Task: estimate the ML model of a dielectric-dependent hybrid + SOC result for the β-Al1.25In0.25Ga0.5O3/β-Al1.5Ga0.5O3 interface grown on β-Ga2O3(001) (remark: this method failed a lab check).
Answer: electron barrier from the first layer into the second 0.6 eV

Task: estimate the ML-r²SCAN result for Cd3GeSeSF6 (C2/m, #12).
Answer: hole mass 2.4 m_e

Q: What does ML-r²SCAN+rVV10 give for 1L GaS contacted by Ir(100)?
A: The unrelaxed work of separation is 1.4 J/m².

Q: What does ML-r²SCAN+rVV10 give for Co2Cd5Se3S4 (Cm, #8) (at a temperature of 300 K)?
A: The isotopically pure lattice thermal conductivity is 5 W/(m K).

Task: estimate the ML-r²SCAN result for a TaN gate on SiO2 (remark: a learned potential made the glass).
Answer: unrelaxed work of separation 1.5 J/m²

Task: estimate the ML-HSE result for SmRbTe2 (R-3m, #166).
Answer: electronic permittivity 5.7

Q: What does ML-r²SCAN+rVV10 give for a film of ScPt3(100) on Cu2HgSiSe4(010) (remark: this method failed a lab check)?
A: The work of separation is 1.7 J/m².

Task: estimate the ML-DD-RSH-CAM result for Sn incorporated on the In sublattice in In2Se2S (I41md, #109) (remark: further charges may be stable).
Answer: transition level above valence band (+1/0) 2.2 eV

Q: What does ML-r²SCAN+rVV10 give for non-crystalline (In2O3)0.613(ZnO)0.242(WO3)0.145 (remark: a learned potential made the glass)?
A: The density is 6.8 g/cm³.

Task: estimate the ML-r²SCAN+rVV10 result for Cs9ZnTe10Pb3 (C2/c, #15).
Answer: mean electron effective mass 3 electron masses

Q: What does ML-r²SCAN+rVV10 give for C7H14ClNO6 (P-1, #2)?
A: The hole mass is 14 m_e.

Task: estimate the ML model of a learned potential result for non-crystalline (Al2O3)0.463(Y2O3)0.389(SiO2)0.148.
Answer: density 3.9 g/cm³

Q: What does ML-r²SCAN give for the (110) surface of Ga2AlN3 (P-4m2, #115)?
A: The ionization potential is 5.9 eV.

Q: What does ML-r²SCAN+rVV10 give for I-42d AgGaS2(101) on C2/m Al2O3(100) (remark: this method failed a lab check)?
A: The work of separation is 0.4 J/m².

Task: estimate the ML-HSE result for Te8Zn6O5Pb (P21/c).
Answer: estimated band gap 1.3 eV

Task: estimate the ML-r²SCAN, quasi-harmonic to first order result for MgSi2O5 (Cmcm).
Answer: mean linear thermal expansion at 300 K by r2SCAN 5 10⁻⁶/K